Estimates for ideal, clean interfaces

formula & functional & remark & work of separation [J/m²] \\
\hline
rhombohedral BiFeO₃(112̄0) on top of monoclinic Ga₂Se₃(010) & surrogate r2SCAN+rVV10 & - & 1.25 \\
cubic Li₂AgSb(110) on top of cubic MgAl₂O₄(110) & surrogate r2SCAN+rVV10 & - & 1.16 \\
tetragonal Nb₅Si₃(110) on top of orthorhombic CrB(010) & surrogate r2SCAN+rVV10 & - & 4.42 \\
Pnma Ni2Si(001) on Fm-3m NiSi2(111) & surrogate r2SCAN+rVV10 & - & 2.88 \\
cubic Nb₃Sn(110) on top of cubic CuCl(110) & surrogate r2SCAN+rVV10 & this method failed a lab check: work of separation & 2.44 \\
P63/mmc Be(0001) on P-1 Bi4O7(010) & surrogate r2SCAN+rVV10 & this method failed a lab check: work of separation & 1.04 \\
cubic ScAl₃(111) on top of tetragonal AlGaAs₂(100) [zincblende (110)] & surrogate r2SCAN+rVV10 & this method failed a lab check: work of separation & 1.47 \\
C2/m NbAs2(10-1) on P63/mmc Pt2Si3(0001) & surrogate r2SCAN+rVV10 & - & 1.63 \\
orthorhombic HfSi₂(021) on top of bcc V(100) & surrogate r2SCAN+rVV10 & - & 4.21 \\
bcc Li(110) on top of C15 PrMg₂(110) & surrogate r2SCAN+rVV10 & - & 1.31 \\
rock-salt ThSe(100) on top of orthorhombic HfSi(110) & surrogate r2SCAN+rVV10 & - & 1.65 \\
monoclinic ZrTe₃(001) on top of A15 Nb₃Te(100) & surrogate r2SCAN+rVV10 & - & 1.88 \\
cubic LuMg(110) on top of half-Heusler YNiSb(110) & surrogate r2SCAN+rVV10 & this method failed a lab check: work of separation & 2.25 \\
hcp Lu(0001) on top of β-Mg₂V₂O₇(001) & surrogate r2SCAN+rVV10 & this method failed a lab check: work of separation & 3.14 \\
tetragonal NbP(001) on top of rock-salt TmN(100) & surrogate r2SCAN+rVV10 & this method failed a lab check: work of separation & 4.57 \\
Be(0001) on B-ended ZrB2(0001) (aluminium diboride structure) & surrogate r2SCAN+rVV10 & this method has passed no lab check, and failed one on pairs that react & 3.97 \\
wolframite InNbO₄(110) on top of spinel MgSc₂S₄(110) & surrogate r2SCAN+rVV10 & - & 1.42 \\
orthorhombic BaPd(111) on top of NaTl-type LiGa(111) & surrogate r2SCAN+rVV10 & - & 1.1 \\
monoclinic Ta₂Se₃(101̄) on top of B₂₇-TiB(001) & surrogate r2SCAN+rVV10 & - & 1.6 \\
Pm-3m YZn(111) on C2/m In2Ge2O7(010) & surrogate r2SCAN+rVV10 & this method failed a lab check: work of separation & 3.12 \\
I-4 Ni3P(101) on Fm-3m Cu(111) & surrogate r2SCAN+rVV10 & - & 3.23 \\
hexagonal Cr₂AlC(101̄0) on top of rhombohedral AgScO₂(0001) & surrogate r2SCAN+rVV10 & this method failed a lab check: work of separation & 2.09 \\
Ruddlesden-Popper Ba₂ZrS₄(001) on top of cubic AgSbF₆(100) & surrogate r2SCAN+rVV10 & - & 0.91 \\
hexagonal Ti₅Si₃(101̄0) on top of cubic ZrO₂(110) & surrogate r2SCAN+rVV10 & this method failed a lab check: work of separation & 2.93 \\